Properties predicted by machine learning for possibly hypothetical materials (not simulated directly)

Within ML-r²SCAN, Cu2Ni5Ge2Pd2Ru5 in P-4m2 is found to have a maximum atomic magnetic moment μ_max of 0.8 μB. LiCsO in R-3m was studied in ML-r²SCAN, where its elastic constant C33 equals 49 GPa.